{"compound": "Zr3Cu4Si2 on Si(001), with segregated P", "method": "ML-DFT-r2SCAN", "interface energy [J/m²]": 0.52}
{"compound": "HfSn on SiGe(001)", "method": "ML-DFT-r2SCAN", "interface energy [J/m²]": 0.48}
{"compound": "TiC/BP(001) stack", "method": "ML-DFT-r2SCAN", "interface energy [J/m²]": 1.05}
{"compound": "ScPd/AlGaN2(000-1) stack", "method": "ML-DFT-r2SCAN", "interface energy [J/m²]": 0.22}
{"compound": "Gd3Si5/AlN(10-10) stack", "method": "ML-DFT-r2SCAN", "interface energy [J/m²]": 1.55}
{"compound": "Ti3SiC2/F-terminated diamond(110) stack", "method": "ML-DFT-r2SCAN", "interface energy [J/m²]": -5.19}
{"compound": "ScSn2 on AlGaAs2(110)", "method": "ML-DFT-r2SCAN", "interface energy [J/m²]": 0.19}
{"compound": "Lu3Si5 on ZnS(110)", "method": "ML-DFT-r2SCAN", "interface energy [J/m²]": -0.49}
{"compound": "Mg2Y/GaN(0001) stack", "method": "ML-DFT-r2SCAN", "interface energy [J/m²]": -0.78}
{"compound": "ScIr/β-Ga2O3(100) stack", "method": "ML-DFT-r2SCAN", "interface energy [J/m²]": -2.31}
{"compound": "ScRh/Si(110) stack, with interfacial Zr", "method": "ML-DFT-r2SCAN", "interface energy [J/m²]": 0.06}
{"compound": "CaMg2 on In2AsP(110)", "method": "ML-DFT-r2SCAN", "interface energy [J/m²]": -1.36}